| compound | space group | theory | result |
|---|---|---|---|
| Cs5CeNbBr2Cl8F4 | P-1 | ML-r2SCAN + SOC | valence-band spin-splitting constant 0.000 eV Å |
| Ba2MnFeO5 | Pnma | ML-r2SCAN+U | Debye temperature from the first moment of the phonon density of states 556 K |